{"formula": "CoMoB₄", "sg": "Pbam", "case": "B–Mo antisite pair, charge: 0", "xc": "ML-r2SCAN", "site-exchange energy for two neighboring atoms [eV]": 4.78}
{"formula": "Ca₁₄ZnSi₁₉Ni₃N", "sg": "P3m1", "case": "Ni–Zn antisite pair, charge: 0", "xc": "ML-r2SCAN", "site-exchange energy for two neighboring atoms [eV]": 0.38}
{"formula": "HoHf₁₄S₇N₁₅", "sg": "P-4", "case": "S–Hf antisite pair, charge: 0", "xc": "ML-r2SCAN", "site-exchange energy for two neighboring atoms [eV]": 8.41}
{"formula": "PtZn", "sg": "R-3m", "case": "Zn–Pt antisite pair, charge: 0", "xc": "ML-r2SCAN", "site-exchange energy for two neighboring atoms [eV]": 1.36}
{"formula": "Mg3CdTe2Se2", "sg": "C2", "case": "Cd and Mg on each other's sites, charge: 0", "xc": "ML-r²SCAN+rVV10", "site-exchange energy for two neighboring atoms [eV]": -0.02}
{"formula": "Be3Al2N4", "sg": "C2/c", "case": "Al and Be on each other's sites, charge: 0", "xc": "ML-r2SCAN", "site-exchange energy for two neighboring atoms [eV]": 0.61}
{"formula": "Ta16B15", "sg": "Cmm2", "case": "B and Ta on each other's sites, charge: 0", "xc": "ML-r2SCAN", "site-exchange energy for two neighboring atoms [eV]": 8.83}
{"formula": "Ca₁₉In₈Bi₇", "sg": "Fm-3m", "case": "Ca–In antisite pair, charge: 0", "xc": "ML-r2SCAN", "site-exchange energy for two neighboring atoms [eV]": 1.44}
{"formula": "strontium orthosilicate", "sg": "I4/mmm", "case": "Si–Sr antisite pair, charge: 0", "xc": "ML-r²SCAN+U", "site-exchange energy for two neighboring atoms [eV]": 7.82}
{"formula": "HfMg", "sg": "Fd-3m", "case": "Hf–Mg antisite pair, charge: 0", "xc": "ML-r2SCAN", "site-exchange energy for two neighboring atoms [eV]": 0.89}
{"formula": "Sc₅ZrP₆", "sg": "C2/m", "case": "Sc–Zr antisite pair, charge: 0", "xc": "ML-r2SCAN", "site-exchange energy for two neighboring atoms [eV]": 0.05}
{"formula": "manganese disilicide", "sg": "P6₂22", "case": "Mn–Si antisite pair, charge: 0", "xc": "ML-r2SCAN", "site-exchange energy for two neighboring atoms [eV]": 3.60}
{"formula": "YBa₂O₄", "sg": "I4₁/a", "case": "Ba–Y antisite pair, charge: 0", "xc": "ML-r2SCAN", "site-exchange energy for two neighboring atoms [eV]": 1.66}
{"formula": "TiRu₇O₁₆", "sg": "Immm", "case": "Ru–Ti antisite pair, charge: 0", "xc": "ML-r2SCAN", "site-exchange energy for two neighboring atoms [eV]": -0.20}
{"formula": "CsMg₃ZnAs₃", "sg": "Pmm2", "case": "Mg–Cs antisite pair, charge: 0", "xc": "ML-r²SCAN+rVV10", "site-exchange energy for two neighboring atoms [eV]": 2.53}
{"formula": "Zr₂Ge", "sg": "Pnma", "case": "Zr–Ge antisite pair, charge: 0", "xc": "ML-r2SCAN", "site-exchange energy for two neighboring atoms [eV]": 3.11}
{"formula": "Sc₄PdAl₁₂", "sg": "Im-3m", "case": "Al–Pd antisite pair, charge: 0", "xc": "ML-r2SCAN", "site-exchange energy for two neighboring atoms [eV]": 1.32}
{"formula": "V13W3", "sg": "Amm2", "case": "W and V on each other's sites, charge: 0", "xc": "ML-r2SCAN", "site-exchange energy for two neighboring atoms [eV]": -0.19}
{"formula": "WFeRhIr", "sg": "I-4m2", "case": "Fe–Ir antisite pair, charge: 0", "xc": "ML-r2SCAN", "site-exchange energy for two neighboring atoms [eV]": 0.21}
{"formula": "Co6Sn5", "sg": "Ibam", "case": "Sn and Co on each other's sites, charge: 0", "xc": "ML-r2SCAN", "site-exchange energy for two neighboring atoms [eV]": 1.63}
{"formula": "Rh₂ZrIn", "sg": "I4/mmm", "case": "In–Zr antisite pair, charge: 0", "xc": "ML-r2SCAN", "site-exchange energy for two neighboring atoms [eV]": 1.52}
{"formula": "Mo₂AlNi", "sg": "Fm-3m", "case": "Al–Ni antisite pair, charge: 0", "xc": "ML-r2SCAN", "site-exchange energy for two neighboring atoms [eV]": 0.49}
{"formula": "Ti₅NbRu₆", "sg": "Immm", "case": "Nb–Ru antisite pair, charge: 0", "xc": "ML-r2SCAN", "site-exchange energy for two neighboring atoms [eV]": 1.13}
{"formula": "CeMo2Si2C", "sg": "P4/mmm", "case": "C and Mo on each other's sites, charge: 0", "xc": "ML-r2SCAN", "site-exchange energy for two neighboring atoms [eV]": 5.42}
{"formula": "La₂Fe₄O₉", "sg": "Pbam", "case": "La–Fe antisite pair, charge: 0", "xc": "ML-r²SCAN+U", "site-exchange energy for two neighboring atoms [eV]": 2.75}
{"formula": "SrIrO₃", "sg": "P2₁/c", "case": "Sr–Ir antisite pair, charge: 0", "xc": "ML-r2SCAN", "site-exchange energy for two neighboring atoms [eV]": 3.85}
{"formula": "ScCrSi", "sg": "P-62m", "case": "Cr and Sc on each other's sites, charge: 0", "xc": "ML-r2SCAN", "site-exchange energy for two neighboring atoms [eV]": 1.77}
{"formula": "Ba3ZnIn3", "sg": "C2/m", "case": "In and Zn on each other's sites, charge: 0", "xc": "ML-r2SCAN", "site-exchange energy for two neighboring atoms [eV]": 0.11}
{"formula": "UCo₃Si₂", "sg": "C2/m", "case": "U–Co antisite pair, charge: 0", "xc": "ML-r2SCAN", "site-exchange energy for two neighboring atoms [eV]": 3.20}
{"formula": "Li₄MgN₂", "sg": "R-3m", "case": "Mg–Li antisite pair, charge: 0", "xc": "ML-r2SCAN", "site-exchange energy for two neighboring atoms [eV]": 0.51}
{"formula": "Cs₂Rb₅O₂Br₃", "sg": "I4/mmm", "case": "Cs–Rb antisite pair, charge: 0", "xc": "ML-r2SCAN", "site-exchange energy for two neighboring atoms [eV]": 0.28}
{"formula": "Ta₃Pb", "sg": "Pm-3n", "case": "Pb–Ta antisite pair, charge: 0", "xc": "ML-r2SCAN", "site-exchange energy for two neighboring atoms [eV]": 0.78}